Properties predicted by machine learning:

According to ML-r²SCAN, La2U3CdP2O18 (P-1, no. 2) has an electron effective mass of 46 electron masses.
According to ML-r2SCAN+rVV10, Lu8H17N5O2 (P-1, no. 2) has an electron effective mass of 1.19 electron masses.
According to ML-r2SCAN+rVV10, K4Sn3S8 (Ccce, no. 68) has an electron effective mass of 0.52 electron masses.
At the ML-r2SCAN+U level, CoGa2TiO6 (R3) shows an electron effective mass of 5.7 electron masses.
At the ML-r2SCAN+rVV10 level, LiCa2Zn2P3 (P-1, no. 2) shows an electron effective mass of 0.47 electron masses.
According to ML-r²SCAN, K4Mg2AtI3Br4 (I4/mmm, no. 139) has an electron effective mass of 0.35 electron masses.
According to ML-r2SCAN+rVV10, antimony(III) sulfide (P21/c, no. 14) has an electron effective mass of 0.77 electron masses.
At the ML-r2SCAN+U level, TiVPbO6 (P42nm, no. 102) shows an electron effective mass of 1.47 electron masses.
According to ML-r2SCAN+U, Be19Cr3O25 (Fddd, no. 70) has an electron effective mass of 16.3 electron masses.
According to ML-r2SCAN+rVV10, Pd3As2O8 (P-3m1, no. 164) has an electron effective mass of 2.09 electron masses.
According to ML-r2SCAN+rVV10, Ba7Sb2TeSe3 (R3m, no. 160) has an electron effective mass of 0.54 electron masses.
According to ML-r2SCAN+rVV10, AgSnSb2F14 (P2) has an electron effective mass of 1.97 electron masses.
According to ML-r2SCAN+U, Ba2FeCrO6 (C2/m, no. 12) has an electron effective mass of 2.8 electron masses.
At the ML-r²SCAN level, IrTeP (P21/c, no. 14) shows an electron effective mass of 0.58 electron masses.
According to ML-r2SCAN+U, ZnV3O7 (Pnma) has an electron effective mass of 10.7 electron masses.
According to ML-HSE06 with spin-orbit coupling where it matters, Na4Ag2SbP (Amm2) has an electron effective mass of 0.275 electron masses.
According to ML-r2SCAN+rVV10, RbHgIBrCl (P-1, no. 2) has an electron effective mass of 0.52 electron masses.
At the ML-r²SCAN level, OsMo7Se16 (Cm, no. 8) shows an electron effective mass of 2.37 electron masses.
According to ML-r²SCAN, Cs2Ba(SO4)2 (R-3m, no. 166) has an electron effective mass of 0.53 electron masses.
At the ML-r²SCAN level, KNa4PI2 (R-3m) shows an electron effective mass of 0.268 electron masses.
According to ML-r2SCAN+rVV10, Sb11H10AtCl4N (P-1, no. 2) has an electron effective mass of 0.61 electron masses.
At the ML-r2SCAN+rVV10 level, Sr6CdSb6 (R-3c, no. 167) shows an electron effective mass of 0.63 electron masses.
At the ML-r2SCAN+rVV10 level, CsK2SbCl6 (R3) shows an electron effective mass of 2.67 electron masses.
According to ML-r²SCAN, KZnScF6 (P-31c, no. 163) has an electron effective mass of 0.75 electron masses.
At the ML-r²SCAN level, RbPtO2 (Cmcm, no. 63) shows an electron effective mass of 10.5 electron masses.
According to ML-r²SCAN, Ba5ZrSnSO11 (Amm2) has an electron effective mass of 0.98 electron masses.
According to ML-r²SCAN, AgSnF5 (Immm) has an electron effective mass of 0.56 electron masses.
According to ML-r²SCAN, neodymium orthotantalate (I222, no. 23) has an electron effective mass of 1.61 electron masses.
At the ML-r2SCAN+rVV10 level, Sc3NTe3 (P21/c) shows an electron effective mass of 1.44 electron masses.
According to ML-r2SCAN+rVV10, Rb2AsP2 (Fmmm, no. 69) has an electron effective mass of 0.81 electron masses.
According to ML-r2SCAN+rVV10, C5H5ClOP (Pna21, no. 33) has an electron effective mass of 4.5 electron masses.
At the ML-r²SCAN level, AuRhF5 (C2/c, no. 15) shows an electron effective mass of 4.4 electron masses.